These calculated values have been blurred a little, so none is exact

According to approximate DFT-HSE06, the (S_O + Y_Hf) complex in baddeleyite-type HfO2 (remark: the host may rearrange around S_O–Y_Hf(+5); S_O–Y_Hf(+5) may not be converged; a level of S_O–Y_Hf may be missing) has a (+5/+3) defect level above the top of the valence band of 1.24 eV. According to approximate DFT-HSE06, Li on Al's site next to Y on Al's site in wurtzite AlN (P63mc) (remark: the host may rearrange around Li_Al–Y_Al(+1)) has a (+1/−1) defect level above the top of the valence band of 1.12 eV. At the approximate DFT-HSE06 level, B on Si's site next to Ge on Si's site in 4H-SiC (P63mc) shows an association energy (> 0 is attractive) for Fermi energy at mid-gap of -0.5 eV. At the approximate DFT-HSE06 level, the (Mg_In + V_In) complex in bixbyite In2O3 (Ia-3, cubic) (remark: Mg_In–v_In(-4) may not be converged) shows an association energy (> 0 is attractive) for (Mg_In–V_In)^-4 from Mg_In^-1 + V_In^-3 of -1.24 eV. At the approximate DFT-r2SCAN level, vacancy-mediated La diffusion on the Al sublattice in Al2O3 (aluminum oxide) (C2/m, monoclinic) (θ-phase, charge state -3) (remark: The r2SCAN search in the smaller supercell gave a path whose top lies 0.3 eV above this path's highest saddle in that same cell) shows a barrier to migration in the [0 1 0] direction of 2.83 eV. At the approximate DFT-r2SCAN level, Ru diffusing interstitially in La2O3 (lanthanum oxide) (P-3m1, trigonal) (hexagonal, charge state +1, unpaired electrons: 1) shows a ΔEm for migration in the (0 0 1) plane of 1.94 eV. At the approximate DFT-HSE06 level, the (B_Si + Ga_Si) complex in α-quartz SiO2 (remark: the host may rearrange around B_Si–Ga_Si(0)) shows an association energy (> 0 is attractive) for (B_Si–Ga_Si)^0 from B_Si^0 + Ga_Si^0 of 1.35 eV. According to approximate DFT-HSE06, the (Mg_Zn + Na_Zn) complex in ZnO (zinc oxide) (remark: a level of Mg_Zn–Na_Zn(0) may be missing; a level of Na_Zn may be missing) has an association energy (> 0 is attractive) for (Mg_Zn–Na_Zn)^0 from Mg_Zn^0 + Na_Zn^-1 + h⁺ of -0.19 eV. At the approximate DFT-HSE06 level, W on Hf's site next to interstitial H in HfZrO4 (Pc) (an ordered alloy) (remark: some electrons of W_Hf–H_i(-5) may be the host's own; W_Hf–H_i(-5) may not be converged; the host may rearrange around W_Hf–H_i(-5); some electrons of W_Hf(-4) may be the host's own) shows an association energy (> 0 is attractive) for (W_Hf–H_i)^-5 from W_Hf^-4 + H_i^-1 of 0.43 eV. According to approximate DFT-HSE06, the (Li_Zn + Zn_Ga) complex in InGaZnO4 (indium gallium zinc oxide) (P2/m, monoclinic) (long-range-ordered alloy) has a (0/−1) defect level above the top of the valence band of 0.13 eV. According to approximate DFT-HSE06, the (S_Ge + S_Ge) complex in Ge has an association energy (> 0 is attractive) for (S_Ge–S_Ge)^+2 from S_Ge^+1 + S_Ge^+1 of 2.23 eV. At the approximate DFT-HSE06 level, the (C_Si + Sb_Si) complex in Si shows an association energy (> 0 is attractive) for (C_Si–Sb_Si)^+1 from C_Si^0 + Sb_Si^+1 of -0.29 eV. At the approximate DFT-HSE06 level, the (Mg_Ga + Be_i) complex in GaN (gallium nitride) shows an association energy (> 0 is attractive) for neutral pair from neutral constituents of 3.88 eV. According to approximate DFT-HSE06, the (F_O + H_i) complex in monoclinic Ga2O3 has an association energy (> 0 is attractive) for (F_O–H_i)^0 from F_O^+1 + H_i^+1 + 2 e⁻ of 0.24 eV. According to approximate DFT-r2SCAN, Sn diffusing interstitially in LaAlO3 (lanthanum aluminum oxide) (R-3c, rhombohedral) (rhombohedral, charge state +4) (remark: In r2SCAN a form with the displaced host atom further from the guest, or the host further rearranged, lies up to 0.5 eV below the lowest compact form) has a migration barrier for 3D diffusion of 2.96 eV. At the approximate DFT-r2SCAN level, C diffusing interstitially in ZrO2 (zirconium oxide) (P21/c, monoclinic) (monoclinic, charge state -2) shows a ΔEm for migration in the (1 0 0) plane of 2 eV.